Properties predicted by machine learning (not first-principles results)

bilayer PtNH3Br was studied in ML-r2SCAN+rVV10 (remark: this method failed a lab check), where its work of adhesion (Wad) equals 0.356 J m⁻². Within ML-DFT-r2SCAN, Sr2PtZrO6 (P21/c) is found to have an estimated electronic band gap of 2.06 eV. Within ML-r2SCAN+rVV10, Cs2PdP2 (Cmcm) is found to have a compression modulus of 24.5 GPa. WC2F5 (Imm2) was studied in ML-r2SCAN+rVV10, where its mh equals 8.5 m_0. N on O's site in Bi3(SeO6)(YO3) (P63) was studied in ML-DD-RSH-CAM (remark: further charges may be stable), where its (0/-) defect level above the top of the valence band equals 1.99 eV. Within ML-DFT-r2SCAN, Ag6PtGa (P-6m2) is found to have an estimated electronic band gap of 0.00 eV. AlAs (001) covered by NiGa was studied in ML-DFT-r2SCAN, where its specific interfacial energy equals 1.04 J m⁻². Within ML-r2SCANh, LiTl8YCu6F24 (Pm-3) is found to have an enthalpy of formation of -2.25 eV per atom. Within ML-HSE06 with spin–orbit coupling, InAlSb (6.25% In)/InAlAs (62.5% In), coherently strained to (001)-oriented AlAs0.0625Sb0.9375 (remark: this method failed a lab check) is found to have an Ev(In0.0625Al0.9375Sb) - Ev(In0.625Al0.375As) of 0.27 eV. Within ML-DFT-r2SCAN, La3NpO (Pnma) is found to have a shear modulus G of 24.5 GPa. Within ML-r2SCAN+rVV10, amorphous Mg70Si30 oxide (remark: a learned potential made the glass) is found to have a material density of 2.89 g/cc. Within ML-r2SCAN+U, BaSrLaTeO6 (P2) is found to have an electron band mass of 1.93 m_0. Within ML-r2SCAN+rVV10 with HSE06 band edges, Mn on the Ga site in MnGa2Se2S2 (C2) (growth conditions giving the lowest defect formation energy) (remark: further charges may be stable) is found to have a defect formation energy at mid-gap of 0.27 eV. the CoAl (110)/Si-terminated W5Si3-type Mo5Si3 (110) interface was studied in ML-r2SCAN+rVV10 (remark: this method failed a lab check), where its separation work equals 3.50 J m⁻². Li2SrPF8 (I-4) was studied in ML-DFT-r2SCAN, where its electron band mass equals 8.7 m_0. BiAuTe2 (Pnma) was studied in ML-DFT-r2SCAN, where its electronic contribution to the dielectric constant equals 17.9. CdSiAg2GeS6 (P4/nmm) was studied in ML-DD-RSH-CAM with spin-orbit coupling, where its estimated electronic band gap equals 3.04 eV. the MoB (001)/SnS (100) contact was studied in ML-r2SCAN+rVV10 with HSE06 band edges (remark: this method failed a lab check), where its n-type barrier height equals 0.36 eV. Within ML-DFT-r2SCAN, Rb2ZnF4(001) surface (I4/mmm) is found to have a specific surface energy of 0.15 J m⁻². InAlN (31.25% In)/In0.25Al0.5625Ga0.1875N, coherently strained to (0001)-oriented GaN was studied in ML-HSE06 with spin–orbit coupling (remark: this method failed a lab check), where its Ec(In0.25Al0.5625Ga0.1875N) - Ec(In0.3125Al0.6875N) equals 0.13 eV. Within ML-r2SCAN+rVV10, MgIn2S4 (R-3) (remark: without LO-TO splitting) is found to have a highest optical phonon frequency at Γ of 378 cm^-1. amorphous HfO2-Na2O (molar ratio 89.5:10.5) was studied in ML-r2SCAN with HSE06's shift (remark: a learned potential made the glass; this method failed a lab check), where its estimated Tauc optical gap equals 5.53 eV. Within ML-DFT-r2SCAN, Ta6InSi (Pm-3) is found to have a compression modulus of 198 GPa. amorphous Te40Sb24Ge18Se18 was studied in ML-DFT-r2SCAN (remark: a learned potential made the glass), where its static dielectric constant equals 34.2.